Output of a DFT surrogate for known or invented materials (not simulated directly).

- WN(0001)/MgCu2(111) interface: ML-r²SCAN+rVV10 (remark: this method failed a lab check) work of separation W_sep 4.96 J m-2
- Ba4ZrN4 (-111) (space group P-1): ML-r2SCAN surface formation energy 0.54 J m-2
- Sc3Ga3Cu6NiPd2 (space group R3m): ML-r2SCAN formation energy per atom -0.44 eV per atom
- Co2Ir3Pt2 (space group Cmmm): ML-r2SCAN predicted bandgap energy 0.00 eV
- Ti4Nb3Ga (space group P4/mmm): ML-r2SCAN incompressibility 134 GPa
- TaB on c-BN(001): ML-r²SCAN with HSE06 band edges (remark: this method failed a lab check) electron barrier height 2.90 eV
- HgB2S4 (space group R-3m): ML-r²SCAN+rVV10 incompressibility 38.5 GPa
- TiPd4Zn3 (space group P21): ML-PBEsol predicted bandgap energy 0.00 eV
- RaSrZr2O6 (space group P63mc): ML-HSE06 predicted bandgap energy 4.95 eV
- amorphous Hf58Ta22Se20 oxide: ML-r2SCAN (remark: a learned potential made the glass) low-frequency dielectric constant 16.5
- amorphous Sn oxynitride with 36% N: ML-r2SCAN (remark: a learned potential made the glass) predicted energy gap including band tails 1.71 eV
- InRhO4 (space group C2/m): ML-r2SCAN shear modulus 46.0 GPa
- 6H-SiC(0001) covered by V5Si3: ML-r²SCAN with HSE06 band edges (remark: this method failed a lab check) electron barrier height 1.00 eV
- HfSiS–WSSe monolayer (S side down) interface: ML-r²SCAN+rVV10 work of adhesion W_adh for rigid separation 0.29 J m-2
- Sr3Ag2Al4 (20-1) (space group C2/m): ML-r2SCAN surface formation energy 0.70 J m-2
- InGeO3 (space group P-31m), Cl on O's site: ML-r²SCAN with HSE06 band edges (remark: further charges may be stable) (+1/0) charge transition level above the VBM 2.73 eV
- YScZn4 (space group P4/mmm): ML-r2SCAN incompressibility 78 GPa
- GaAl2P3 (space group Cc), Co(Al) defect: ML-HSE06 (remark: further charges may be stable) (0/-1) charge transition level above the VBM 0.40 eV
- Na3La2NdP6O21 (1-10) (space group P-1), from the bulk band edges: ML-r2SCAN (remark: 4f levels left out) ionisation energy 7.42 eV
- Ba4TiP4 (space group P42/nmc): ML-r²SCAN+rVV10 electron effective mass m* 0.78 m0
- Ga0.875In0.125As/GaSb0.6875As0.3125 interface, coherently strained to (001)-oriented GaAs: ML-HSE06+SOC (remark: this method failed a lab check) Ev(In0.125Ga0.875As) - Ev(GaAs0.3125Sb0.6875) -0.80 eV
- BaMgCoN2 (space group C2/m): ML-r²SCAN and HSE06 ε∞ 6.38
- wurtzite-type BeO(10−10) with an Ag(001) overlayer: ML-r²SCAN+rVV10 (remark: this method failed a lab check) work of separation W_sep 0.56 J m-2
- BiScO2 (0001) (space group P63/mmc): ML-r2SCAN surface formation energy 0.73 J m-2